Surrogate-model predictions

zircon, ZrSiO4, Cl substituting O and migrating via a O vacancy, q = +3
functional: ML-estimated r2SCAN
hopping barrier for long-range diffusion: 2.84 eV

MoS2 (P63/mmc), interstitial Bi diffusion, bulk 2H, charge +1
functional: ML-estimated r2SCAN
migration barrier: 1.26 eV